Machine-learning estimates, not calculations

formula  case  method  remark  (−3/−1) level relative to the valence band maximum [eV]
baddeleyite-type HfO$_2$  pair made of calcium replacing hafnium and phosphorus replacing oxygen (Ca$_{\mathrm{Hf}}$–P$_{\mathrm{O}}$)  surrogate HSE06 hybrid DFT  shallow levels aren't counted  3.21